Surrogate-model predictions

Calculations on tetragonal TiSb2(110) covered by MgCu2-type ScNi2(111) with surrogate r2SCAN+rVV10 yield a work of separation of 3.02 J/m².
With surrogate r2SCAN+rVV10, we obtain for a film of K(110) on scheelite-structured PbWO4(101) (remark: this method failed a lab check: a work of adhesion's change between two substrates) a work of separation of 0.76 J/m².
With surrogate r2SCAN+rVV10, we obtain for cubic Sc3InN(110) covered by rock-salt NbN(100) a work of separation of 1.94 J/m².
Calculations on hexagonal K3Bi(0001) covered by hexagonal Co(10-11) with surrogate r2SCAN+rVV10 (remark: this method failed a lab check: work of separation) yield a work of separation of 0.95 J/m².
Calculations on orthorhombic LiC(011) covered by orthorhombic Pd7Se4(010) with surrogate r2SCAN+rVV10 (remark: this method failed a lab check: work of separation) yield a work of separation of 1.28 J/m².
Calculations on Pm-3m ZrIr3(110) on I4/mmm OsAl2(101) with surrogate r2SCAN+rVV10 (remark: this method failed a lab check: work of separation) yield a work of separation of 4.91 J/m².
With surrogate r2SCAN+rVV10, we obtain for cubic perovskite RbCaF3(110) covered by monoclinic Pt5Se4(001) (remark: this method failed a lab check: work of separation) a work of separation of 0.62 J/m².
Calculations on a film of K(110) on ZrO2(−111) (baddeleyite type) with surrogate r2SCAN+rVV10 (remark: this method failed a lab check: a work of adhesion's change between two substrates) yield a work of separation of 0.56 J/m².
Calculations on a film of Ga(010) on fluorite-structured CaF2(111) with surrogate r2SCAN+rVV10 (remark: this method failed a lab check: a work of adhesion's change between two substrates) yield a work of separation of 0.31 J/m².
With surrogate r2SCAN+rVV10, we obtain for hexagonal GaS(0001) covered by orthorhombic MoP2(010) (remark: this method failed a lab check: work of separation) a work of separation of 0.23 J/m².
Calculations on Pm-3m LuMg(110) on Pnma TiSi(110) with surrogate r2SCAN+rVV10 yield a work of separation of 2.77 J/m².
With surrogate r2SCAN+rVV10, we obtain for γ-Sr2GeSe4(010) covered by orthorhombic Ba2ZnBi2(010) a work of separation of 0.61 J/m².
With surrogate r2SCAN+rVV10, we obtain for NiAs-type RhTe(10-11) covered by tetragonal PdHg(110) a work of separation of 1.77 J/m².
Calculations on SiC(111)B [F-43m] covered by rhombohedral Y2C(0001) with surrogate r2SCAN+rVV10 (remark: this method failed a lab check: work of separation) yield a work of separation of 4.19 J/m².
With surrogate r2SCAN+rVV10, we obtain for body-centered cubic Li(100) covered by cubic ZrRh3(100) a work of separation of 2.92 J/m².
Calculations on P4/mbm YB4(100) on Pnma PdSi(101) with surrogate r2SCAN+rVV10 yield a work of separation of 2.49 J/m².
Calculations on cubic Yb(110) covered by anti-ThCr2Si2-type Gd2BiO2(103) with surrogate r2SCAN+rVV10 yield a work of separation of 1.26 J/m².
With surrogate r2SCAN+rVV10, we obtain for cubic GaN(110) covered by rhombohedral Bi(01-15) (remark: this method failed a lab check: work of separation) a work of separation of 0.71 J/m².
With surrogate r2SCAN+rVV10, we obtain for hexagonal PrBr3(10-11) covered by face-centered cubic Al(110) (remark: this method failed a lab check: work of separation) a work of separation of 0.34 J/m².
With surrogate r2SCAN+rVV10, we obtain for P3121 AlAsO4(01-12) on P42/mnm SnO2(110) a work of separation of 1.48 J/m².
Calculations on cubic ThN(100) covered by tetragonal TiAlN2(110) [rock salt (100)] with surrogate r2SCAN+rVV10 yield a work of separation of 1.32 J/m².
With surrogate r2SCAN+rVV10, we obtain for cubic InAs(100) covered by antiferroelectric PbZrO3(001) a work of separation of 1.11 J/m².
With surrogate r2SCAN+rVV10, we obtain for wolframite-type InNbO4(110) covered by tetragonal TiAl3(112) (remark: this method failed a lab check: work of separation) a work of separation of 1.69 J/m².
With surrogate r2SCAN+rVV10, we obtain for cubic K2Se(111) covered by rhombohedral Cs2O(0001) a work of separation of 0.15 J/m².
With surrogate r2SCAN+rVV10, we obtain for a film of Ce(001) on C(0001) (graphite type) (remark: this method failed its lab check) a work of separation of 0.84 J/m².
With surrogate r2SCAN+rVV10, we obtain for Im-3m Li(110) on Fm-3m ThN(111) a work of separation of 1.74 J/m².
With surrogate r2SCAN+rVV10, we obtain for Pmmn Cu3Al(100) on P-3m1 TiTe2(0001) a work of separation of 0.87 J/m².
With surrogate r2SCAN+rVV10, we obtain for hexagonal Cr2AlC(0001) covered by hexagonal Hf(0001) a work of separation of 4.89 J/m².
With surrogate r2SCAN+rVV10, we obtain for cubic MgAu(110) covered by α-V3S(110) a work of separation of 2.1 J/m².
Calculations on I4mm BaSrTi2O6(100) [perovskite (110)] on F-43m SiC(110) with surrogate r2SCAN+rVV10 yield a work of separation of 3.09 J/m².
Calculations on R-3c GaF3(10-14) on Fm-3m PbTe(100) with surrogate r2SCAN+rVV10 yield a work of separation of 0.52 J/m².
Calculations on a film of Rh(111) on Nb-ended 211 MAX-structured Nb2AlC(0001) with surrogate r2SCAN+rVV10 (remark: this method has passed no lab check, and failed one on pairs that react) yield a work of separation of 6.07 J/m².